These calculated values have been blurred a little, so none is exact

Compound & Symmetry & System & Theory & Remark & Result \\
\hline
4H-SiC & - & Mg at a site normally held by Si and As at a site normally held by Si on neighbouring sites & approximate HSE06 & - & ε(+1/0) referenced to the valence band edge 0.44 eV \\
HfZrO4 & Pc & Y at a site normally held by Zr and the O vacancy side by side, an ordered alloy & approximate HSE06 & - & transition level above valence band (+2/+1) -0.27 eV \\
β-Ga2O3 & - & F_O-N_O pair & approximate HSE06 & - & binding energy (positive if they attract) (F_O(+1) + N_O(-1) → F_O–N_O(0)) 0.86 eV \\
monoclinic HfO2 & - & complex of interstitial H and a N interstitial & approximate HSE06 & H_i–N_i can rearrange into a lower defect; N_i can rearrange into a lower defect & binding energy (positive if they attract) (H_i(+1) + N_i(+3) → H_i–N_i(+4)) -0.56 eV \\
diamond cubic Si & Fd-3m & Al on Si's site next to interstitial Ni & approximate HSE06 & - & binding energy of the 0 complex 0.66 eV \\
alpha-Al2O3 & R-3c & F_O-Zn_Al pair & approximate HSE06 & - & binding energy (positive if they attract) (F_O(+1) + Zn_Al(-1) → F_O–Zn_Al(0)) 0.63 eV \\
hexagonal GaN & - & complex of Mn substituting for Ga and a vacant N site & approximate HSE06 & - & position of the +1/0 level above the VBM 0.95 eV \\
monoclinic ZrO$_{2}$ & P2$_{1}$/c, No. 14 & interstitial vanadium diffusion, charge state +2, unpaired electrons: 3 & approximate r2SCAN & - & migration barrier (along [1 0 1]) 2.38 eV \\
C & Fd-3m & migration of interstitial Sb, diamond-cubic, charge +1, unpaired electrons: 2 & approximate HSE06 & The final single points moved r2SCAN's barrier by +0.16 eV, so it depends on the k-points, or on which electronic state a run finds; If the spin changes on the way, to 0 unpaired electrons, the barrier in r2SCAN could be as low as 5.20 eV; If the spin changes on the way, to 0 unpaired electrons, the barrier in HSE06 could be as low as 5.27 eV & migration enthalpy (in all three dimensions) 6.3 eV \\
InGaZnO4 & P2/m & complex of a F atom occupying an O site and Sn at an In site, an ordered alloy & approximate HSE06 & - & binding energy (positive if they attract) (between neutral defects) -0.29 eV \\
bixbyite Sc2O3 & - & +1 state of Co atom at an interstitial site, unpaired electrons: 2 & approximate HSE06 & - & migration barrier (in all three dimensions) 1.48 eV \\
TiO2 & - & Ag_int with charge +2, rutile, unpaired electrons: 1 & approximate HSE06 & The test that the top is a first-order saddle didn't settle & migration barrier (along [0 0 1]) 0.6 eV \\
wurtzite AlN & - & vacancy left by a missing Al atom and interstitial H on neighbouring sites & approximate HSE06 & v_Al can rearrange into a lower defect & reaction energy gain for v_Al(-2) + H_i(+1) → v_Al–H_i(-1) 4.19 eV \\